Surrogate-model predictions

{"formula": "monoclinic hafnium(IV) oxide", "case": "vacancy on the Hf sublattice neighboring an interstitial N atom (V_Hf–N_i)", "xc": "ML-predicted HSE", "binding energy (positive if they attract) (between neutral defects) [eV]": 4.99}